These calculated values have been blurred a little, so none is exact

At the approximate HSE06 level, the Si_Hf-Ta_Hf pair in monoclinic HfO2 (remark: some electrons of Si_Hf–Ta_Hf(-2) may be the host's own; some electrons of Si_Hf–Ta_Hf(-3) may be the host's own) shows a transition level for -2/-3 relative to the VBM of 5.39 eV.